formula & symmetry & method & shear elastic modulus [GPa] \\
\hline
CPd$_4$Ni & P4/mmm, tetragonal & ML-r²SCAN & 59 \\
diyttrium trisulfate & C2/c, monoclinic & ML-r²SCAN & 33.5 \\
Bi4CdO9 & P2/c & ML-r²SCAN & 35.8 \\
Mn$_{10}$Te$_4$IBrCl$_2$ & Aea2, orthorhombic & ML-r²SCAN & 9.8 \\